Estimates, from a fitted model

# ML-estimated Debye temperature [kelvins]; ML-estimated formation enthalpy [eV/atom]; ML-estimated volume per atom [Å³]; ML-estimated thermal conductivity [W/(m K)]
CeLu3MgCd18Si20: 300 -0.13 19.89 8.8
SrSi3Zn: 400 -0.27 19.81 26.4
Cd0.05Mg0.95: 370 -0.01 23.1 89
Si0.15In0.85: 130 0.00 25.1 42.7
CaInNi2: 270 -0.28 18.12 37.8
CoRh0.85Pt0.15 (Fm-3m, No. 225): 400 -0.04 12.78 63
Tb3GdZnCr6: 240 -0.04 19.58 3.28
YbV6Si6: 600 -0.57 14.07 7.3
Ti4Os2O: 370 -1.15 13.73 5.0
FeC2: 750 0.31 8.37 47.7
BaLi10.3Cd2.7: 220 -0.13 22.8 19.4
SrTiSi2O7: 550 -3.26 12.52 2.50
Sr0.3Ca0.7Be2P2: 540 -0.82 16.53 5.7
Mn2.97Ni0.255W0.045Ge: 400 -0.16 13.28 6.5
ErMgS (P-62m, No. 189): 310 -1.47 21.4 16.5
LiGa2Mg: 320 -0.26 17.16 32.9